Properties predicted by machine learning for possibly hypothetical materials (not first-principles results)

At the ML-r2SCAN+rVV10 level, the P–Se antisite pair in P$_{2}$Se$_{3}$ (space group C2/m) (charge: 0) shows a close anti-site pair energy of 1.43 eV.
At the ML-r2SCAN+rVV10 level, single-layer BiOBr on a PdBi$_{2}$ electrode shows an unrelaxed work of separation W$_{sep}$ of 0.28 J m⁻².
According to ML-HSE06, Rb8Zr3MoS12 (space group C2/c) has an optical permittivity ε$_{opt}$ of 4.16.
According to ML-r²SCAN, the TaZn$_{2}$BiPd$_{4}$ (012) surface (space group Pm) has an E$_{vac}$ − E$_{F}$ of 4.44 eV.
According to ML-r²SCAN, the Ca$_{2}$Pd$_{3}$Sn (0001) surface (space group R$\bar{3}$m) has a specific surface energy of 1.01 J m⁻².
At the ML-r²SCAN level, AgNiRhF6 (space group Pnma) shows a hole effective mass m$_{p}$* of 8.6 m_e.
According to an ML model of a dielectric-dependent hybrid + SOC, KTaO$_{3}$/PbHfO$_{3}$ on GdScO$_{3}$(001) (remark: this method failed a lab check) has an electron barrier from KTaO$_{3}$ into PbHfO$_{3}$ of 0.32 eV.
According to ML-HSE06, C$_{24}$H$_{32}$N$_{10}$MnO$_{10}$ (space group P$\bar{1}$) has a predicted energy band gap of 3.11 eV.